Estimates for ideal, clean interfaces

## L12 NbIr3(100) on cubic TiN(100)
ML-predicted r2SCAN+rVV10 results
work of separation: 2.93 J/m²

## cubic TiN(100) on half-Heusler VFeSb(100)
ML-predicted r2SCAN+rVV10 results
remark: this method failed a lab check: work of separation
work of separation: 2.31 J/m²

## hexagonal Ho(0001) on tetragonal MgF2(100)
ML-predicted r2SCAN+rVV10 results
remark: this method failed a lab check: work of separation
work of separation: 0.91 J/m²

## cubic PbS(110) on rhombohedral BaTiO3(11-20)
ML-predicted r2SCAN+rVV10 results
work of separation: 0.93 J/m²

## tetragonal BaNb7O9(001) on cubic TiRu(100)
ML-predicted r2SCAN+rVV10 results
work of separation: 3.93 J/m²

## orthorhombic ScGe(010) on bcc Li(110)
ML-predicted r2SCAN+rVV10 results
work of separation: 1.21 J/m²

## pyrite-type CuS2(110) on orthorhombic BiInO3(010)
ML-predicted r2SCAN+rVV10 results
remark: this method failed a lab check: work of separation
work of separation: 1.13 J/m²

## L12 ThRh3(110) on cubic OsSi(110)
ML-predicted r2SCAN+rVV10 results
remark: this method failed a lab check: work of separation
work of separation: 4.53 J/m²

## Pm-3m ErMg(100) on Amm2 SrNb6O16(010)
ML-predicted r2SCAN+rVV10 results
remark: this method failed a lab check: work of separation
work of separation: 4.21 J/m²

## monoclinic V2O5(001) on hexagonal GaN(10-10)
ML-predicted r2SCAN+rVV10 results
work of separation: 0.53 J/m²

## pyrochlore Bi2Ru2O7(100) on AuCu3-type TmIn3(100)
ML-predicted r2SCAN+rVV10 results
work of separation: 3.41 J/m²

## rhombohedral RbHoSe2(11-20) on rhombohedral RbDyS2(0001)
ML-predicted r2SCAN+rVV10 results
work of separation: 0.27 J/m²

## TiSi2(111) (Fddd) on orthorhombic Ca2Si(001)
ML-predicted r2SCAN+rVV10 results
remark: this method failed a lab check: work of separation
work of separation: 1.65 J/m²

## MoSi2-type TaNi2(001) on tetragonal W2B(001)
ML-predicted r2SCAN+rVV10 results
work of separation: 5.31 J/m²

## P-3m1 MgBe2N2(0001) on C2/m MgV2O6(10-1)
ML-predicted r2SCAN+rVV10 results
work of separation: 0.74 J/m²

## cubic TmAu(110) on tetragonal NiSi3P4(102)
ML-predicted r2SCAN+rVV10 results
remark: this method failed a lab check: work of separation
work of separation: 2.34 J/m²

## Al3Sc(111)/CdF2(111) interface
ML-predicted r2SCAN+rVV10 results
remark: this method failed a lab check: a work of adhesion's change between two substrates
work of separation: 1.34 J/m²

## trigonal BaSb2O6(10-12) on tetragonal CaMoO4(001)
ML-predicted r2SCAN+rVV10 results
work of separation: 1.03 J/m²

## trigonal Ni2In3(0001) on cubic V3Ge(111)
ML-predicted r2SCAN+rVV10 results
work of separation: 2.91 J/m²

## CsCl-type TmTl(110) on bcc Na(100)
ML-predicted r2SCAN+rVV10 results
work of separation: 0.85 J/m²

## cubic NdB6(111) on C15 NdMg2(111)
ML-predicted r2SCAN+rVV10 results
work of separation: 2.19 J/m²

## hexagonal Hf(0001) on anti-Ruddlesden-Popper Ca4P2O(001)
ML-predicted r2SCAN+rVV10 results
remark: this method failed a lab check: work of separation
work of separation: 1.42 J/m²

## CsCl-type HoHg(111) on rhombohedral MoB2(10-14)
ML-predicted r2SCAN+rVV10 results
work of separation: 2.71 J/m²

## tetragonal Ta2Si(101) on orthorhombic CaH2(011)
ML-predicted r2SCAN+rVV10 results
remark: this method failed a lab check: work of separation
work of separation: 2.06 J/m²

## hexagonal MgB2(10-11) on hexagonal Ti(0001)
ML-predicted r2SCAN+rVV10 results
work of separation: 3.9 J/m²

## monoclinic Ni3Sn4(100) on fcc Ag(100)
ML-predicted r2SCAN+rVV10 results
work of separation: 2.03 J/m²

## cubic ScAl3(111) on hexagonal WN(10-10)
ML-predicted r2SCAN+rVV10 results
work of separation: 2.05 J/m²

## tetragonal Nb5Si3(110) on hexagonal NiAs(10-10)
ML-predicted r2SCAN+rVV10 results
work of separation: 3.23 J/m²

## hexagonal Zr5Al3C(10-10) on rock-salt LiF(100)
ML-predicted r2SCAN+rVV10 results
remark: this method failed a lab check: work of separation
work of separation: 0.53 J/m²

## K(110)/tetragonal zirconia-structured ZrO2(101) interface
ML-predicted r2SCAN+rVV10 results
remark: this method failed a lab check: a work of adhesion's change between two substrates
work of separation: 0.59 J/m²

## hexagonal Pt2Ge(11-21) on monoclinic Hf2Te(100)
ML-predicted r2SCAN+rVV10 results
work of separation: 2.73 J/m²

## ZrSi2-type HfGe2(010) on tetragonal TaO2(100)
ML-predicted r2SCAN+rVV10 results
work of separation: 1.63 J/m²